1. cubic GaZnMgY (F4̄3m), neutral point defect v_Zn, Zn-rich: ML-DFT-r2SCAN E_f 0.37 eV
2. monoclinic Cr₂InFe₄CuTe₆ (Pm), neutral point defect v_Te, Te-rich: ML-DFT-r2SCAN E_f 2.36 eV
3. trigonal AlIr₃Sc₂ (P3̄m1), neutral point defect v_Ir, Ir-rich: ML-DFT-r2SCAN E_f 1.83 eV
4. hexagonal Zn₂AuRhBa₄ (P6̄m2), neutral point defect v_Zn, Zn-rich: ML-DFT-r2SCAN E_f 0.83 eV
5. monoclinic NiSeO₄ (nickel selenate) (P2₁/c), neutral point defect v_Ni, Ni-rich: ML-r2SCAN+U E_f 5.74 eV
6. rhombohedral Nb₃BiRb₁₂O₁₆ (R3m), neutral point defect v_O, O-rich: ML-DFT-r2SCAN E_f 1.56 eV
7. orthorhombic Zn₄O₃S (Pmn2₁), neutral point defect v_O, O-rich: ML-r2SCAN+rVV10 E_f 4.22 eV
8. tetragonal PdIrSc₂ (P4/mmm), neutral point defect v_Pd, Pd-rich: ML-DFT-r2SCAN E_f 1.75 eV
9. orthorhombic PdSc₂Sr (Cmcm), neutral point defect v_Sr, Sr-rich: ML-DFT-r2SCAN E_f 1.73 eV
10. monoclinic SrSi₄O₉ (C2/m), neutral point defect v_Si, Si-rich: ML-DFT-r2SCAN E_f 13.04 eV
11. hexagonal GaNiNd₃S₇ (P6₃), neutral point defect v_S, S-rich: ML-DFT-r2SCAN E_f 2.63 eV
12. hexagonal HfAlAu₂ (P6₃/mmc), neutral point defect v_Al, Al-rich: ML-DFT-r2SCAN E_f 1.92 eV
13. orthorhombic Ga₈Si (Pmma), neutral point defect v_Si, Si-rich: ML-DFT-r2SCAN E_f 0.11 eV
14. Sc6In2O (P1), neutral In vacancy, In-rich: ML-r2SCAN+rVV10 E_f 3.22 eV
15. orthorhombic In₄La₇CaN₄ (Cmcm), neutral point defect v_In, In-rich: ML-DFT-r2SCAN E_f 1.69 eV
16. orthorhombic CdSiN₂ (Pna2₁), neutral point defect v_N, N-rich: ML-DFT-r2SCAN E_f 3.98 eV